Surrogate-model predictions

When As at a substitutional site next to a Cu interstitial defect in diamond cubic Si [Fd-3m] is calculated with ML-predicted DFT-HSE06, the complex binding energy (neutral defects, isolated defects minus complex) is 0.43 eV. When a K interstitial defect next to a N interstitial defect in 4H-SiC [P63mc] is calculated with ML-DFT-HSE06 (remark: shallow levels aren't counted), the trap level E_t − E_v (+1/0) is 1.29 eV. We ran ML-estimated DFT-r2SCAN on Pt hopping between interstitial positions in cubic ZnSe [F-43m] (zinc-blende, charge state +2) and found that its migration barrier is 0.93 eV. We ran ML-estimated DFT-HSE06 on As substituting for Zn next to Cl substituting for O in wurtzite ZnO [P63mc] and found that its complex binding energy (As_Zn (q = +1) + Cl_O (q = +1) -> (As_Zn-Cl_O) (q = +2), isolated defects minus complex) is -0.54 eV. We ran ML-estimated DFT-HSE06 on Mo hopping between interstitial positions in hexagonal BeO [P63mc] (wurtzite, charge state +2) and found that its migration barrier is 1.98 eV. When Cd on Zr's site next to interstitial C in HfZrO4 [Pc] (an ordered alloy) is calculated with ML-predicted DFT-HSE06, the complex binding energy (Fermi energy at the conduction band edge, isolated defects minus complex) is -0.12 eV. We ran ML-DFT-HSE06 on a B-site vacancy next to a Co interstitial defect in zinc-blende BN (remark: shallow levels aren't counted) and found that its trap level E_t − E_v (0/-1) is 2.87 eV. When Ge substituting for In next to Li substituting for In in zinc-blende InP is calculated with surrogate DFT-HSE06 (remark: shallow levels aren't counted), the trap level E_t − E_v (0/-1) is 0.16 eV. When C substituting for As next to a Mn interstitial defect in cubic BAs [F-43m] is calculated with ML-estimated DFT-HSE06, the complex binding energy (C_As (q = -1) + Mn_i (q = +1) -> (C_As-Mn_i) (q = 0), isolated defects minus complex) is 1.09 eV. When In on C's site next to Sn on C's site in C [Fd-3m] is calculated with ML-estimated DFT-HSE06 (remark: shallow levels aren't counted), the trap level E_t − E_v (+1/0) is 3.01 eV. We ran estimated DFT-HSE06 on In substituting for Ga next to a C interstitial defect in cubic GaSb and found that its complex binding energy (Fermi energy at the conduction band edge, isolated defects minus complex) is 0.13 eV. We ran ML-estimated DFT-HSE06 on F substituting for O next to a Cr interstitial defect in monoclinic HfO2 and found that its complex binding energy (F_O (q = +1) + Cr_i (q = +4) -> (F_O-Cr_i) (q = +5), isolated defects minus complex) is -0.84 eV.